Task: estimate the ML-r2SCAN result for SrNi6P2(021) surface [Cmmm, No. 65].
Answer: E_vac − E_F 3.72 eV

Q: What does ML-r²SCAN+rVV10 give for La5RuAs4 [P4/mmm]?
A: The formation energy per atom is -1.40 eV per atom.

Task: estimate the ML-r2SCAN result for Ca5Al6V4O24 [Pbam, No. 55].
Answer: formation energy per atom -3.14 eV per atom

Q: What does ML-r²SCAN+rVV10 with HSE06 band edges give for cubic mercuric fluoride (110)/orthorhombic copper cadmium germanium sulfide (110)?
A: The valence band lineup (film measured from the substrate) is -1.91 eV.

Q: What does ML-r2SCAN give for Mg2NiMn3 [R-3m, No. 166]?
A: The modulus of rigidity is 55 GPa.

Q: What does ML-r2SCAN give for Ca4Rh7Ag6(111) surface [Im-3m, No. 229]?
A: The surface energy is 1.18 J m-2.

Q: What does ML-r²SCAN+rVV10 give for Al5As3S3 [P4_2/mmc, No. 131]?
A: The lattice contribution to the thermal conductivity at 300 K (directional average, single isotope per element, r2SCAN + BTE) is 20.1 W/(m K).

Task: estimate the ML-r²SCAN with HSE06 band edges result for substitutional chromium on the indium site in ordered In0.5Ga0.5P [I-42d, No. 122] (in the growth that favours it most) (remark: further charges may be stable).
Answer: defect formation energy E^f for a mid-gap Fermi level 1.43 eV

Task: estimate the ML-r²SCAN, from the Fermi surface result for SrZn2Sb2 [P-3m1, No. 164].
Answer: ⟨ħω_p⟩ 1.11 eV

Task: estimate the ML-r²SCAN+rVV10 result for Ti2ZnSn6Bi4Sb3 [Amm2, No. 38].
Answer: modulus of rigidity 27.1 GPa

Q: What does ML-r2SCAN give for Ba3GaAu5 [Pmmn, No. 59]?
A: The formation energy per atom is -0.76 eV per atom.

Task: estimate the ML-HSE06 with spin–orbit coupling result for the InAlAs (62.5% In)/InAlSb (25% In) heterojunction on GaSb(001) (remark: this method failed a lab check).
Answer: valence band lineup (first layer measured from the second layer) -0.46 eV

Task: estimate the ML model of a dielectric-dependent hybrid with spin–orbit coupling result for the β-Al0.25In0.25Ga1.5O3/β-(In0.125Ga0.875)2O3 heterojunction on β-Al0.75In0.5Ga0.75O3(010) (remark: this method failed a lab check).
Answer: conduction band lineup (second layer measured from the first layer) -0.21 eV

Q: What does ML-r²SCAN+rVV10 give for two-layer Nb2AgS4 (remark: this method failed a lab check)?
A: The interfacial work of separation is 0.406 J m-2.

Task: estimate the ML-HSE06 result for Li4Ru(O2)3 [R3c].
Answer: estimated band-gap energy 1.72 eV

Task: estimate the ML model of a dielectric-dependent hybrid with spin–orbit coupling result for β-Al0.75Ga1.25O3/β-In0.25Ga1.75O3 on β-Al0.5In0.5GaO3(001) (remark: this method failed a lab check).
Answer: conduction band lineup (second layer measured from the first layer) -0.69 eV